Surrogate-model predictions

crystal & space group & case & functional & remark & result \\
\hline
anatase TiO2 & I41/amd & S on O's site next to a vacancy of Ti & ML-DFT-HSE06 & - & binding energy Eb for S_O⁺⁴ + v_Ti⁻¹ → (S_O–v_Ti)⁺³ (positive means attraction) 5.19 eV \\
3C-SiC & F-43m, #216 & cobalt–vacancy complex (Co_i–v_C) & estimated DFT-HSE06 & - & binding energy Eb for neutral defects (positive means attraction) 2.05 eV \\
β-Ga2O3 & C2/m, #12 & sodium–carbon complex (Na_Ga–C_Ga) & ML-predicted DFT-HSE06 & - & binding energy Eb for neutral defects (positive means attraction) 4.65 eV \\
bixbyite In2O3 & Ia-3 & Ba on In's site next to interstitial O & ML-estimated DFT-HSE06 & - & binding energy Eb for Fermi energy at mid-gap (positive means attraction) 0.75 eV \\
Hf1 O2 & Pca2_1, #29 & nickel–vacancy complex (Ni_i–v_O) & surrogate DFT-HSE06 & - & binding energy Eb for Fermi level at the host's own trapped hole's level (positive means attraction) -1.55 eV \\
rhombohedral LaAlO3 & - & vacancy–tin complex (v_La–Sn_La) & estimated DFT-HSE06 & - & binding energy Eb for Fermi energy at the valence band edge (positive means attraction) 0.22 eV \\
zircon-type ZrSiO4 & - & iron interstitial migration, q=+2 & ML-DFT-HSE06 & - & migration barrier 0.62 eV \\
GaSb-I & - & sulfur–barium complex (S_Sb–Ba_Ga) & estimated DFT-HSE06 & - & binding energy Eb for Fermi energy at the conduction band edge (positive means attraction) 1.06 eV \\
zinc-blende ZnSe & F-43m, #216 & oxygen–chromium complex (O_i–Cr_i) & estimated DFT-HSE06 & - & binding energy Eb for neutral defects (positive means attraction) 0.37 eV \\
monoclinic ZrO2 & P2_1/c, #14 & lithium–indium complex (Li_Zr–In_Zr) & ML-DFT-HSE06 & - & binding energy Eb for neutral defects (positive means attraction) 1.03 eV \\
CaF2 & Fm-3m & interstitial Be next to interstitial F & surrogate DFT-HSE06 & - & binding energy Eb for neutral defects (positive means attraction) 5.29 eV \\
hexagonal BN & - & manganese–chlorine complex (Mn_i–Cl_N) & estimated DFT-HSE06 & shallow levels aren't counted & (+2/+3) charge transition level below the CBM 3.8 eV \\